Estimates for ideal, clean interfaces

{"compound": "Fm-3m Ag(110) on I4/mcm Ni2B(110)", "method": "ML-r2SCAN+rVV10", "interfacial work of separation [J/m²]": 2.58}
{"compound": "P-3m1 MgCl2(0001) on I41/amd TaBO4(100)", "method": "ML-r2SCAN+rVV10", "interfacial work of separation [J/m²]": 0.25}
{"compound": "P6/mmm BaAg5(11-21) on R-3 ZnSnF6(11-20)", "method": "ML-r2SCAN+rVV10", "remark": "this method failed a lab check: work of separation", "interfacial work of separation [J/m²]": 1}
{"compound": "Re(0001)/Ge(100) interface", "method": "ML-r2SCAN+rVV10", "remark": "this method failed a lab check: work of separation", "interfacial work of separation [J/m²]": 2.86}
{"compound": "Cu2GeTe3(010)/K(110) interface", "method": "ML-r2SCAN+rVV10", "interfacial work of separation [J/m²]": 1.56}
{"compound": "YIr2(110)/LaFeO3(100) interface", "method": "ML-r2SCAN+rVV10", "remark": "this method failed a lab check: work of separation", "interfacial work of separation [J/m²]": 2.41}
{"compound": "ZrTe3(001)/Rb2O(110) interface", "method": "ML-r2SCAN+rVV10", "remark": "this method failed a lab check: work of separation", "interfacial work of separation [J/m²]": 0.61}
{"compound": "Fm-3m PaN(100) on I4/mcm Mo2B(001)", "method": "ML-r2SCAN+rVV10", "interfacial work of separation [J/m²]": 3.51}